# Neural-network predictions for possibly hypothetical materials (not first-principles results)

AgMg(110)/fluorite-structured CdF2(111) interface; ML-r2SCAN+rVV10 (remark: this method failed a lab check); W_sep: 1.23 J/m2
Cd(0001)/molybdite-structured MoO3(100) interface; ML-r2SCAN+rVV10 (remark: this method failed a lab check); W_sep: 0.64 J/m2